Approximate values from a learned model for possibly hypothetical materials (not simulated directly).

| compound | space group | theory | bulk modulus [GPa] |
|---|---|---|---|
| VLa2NaO6 | P2_1/c | ML-r2SCAN meta-GGA | 116 |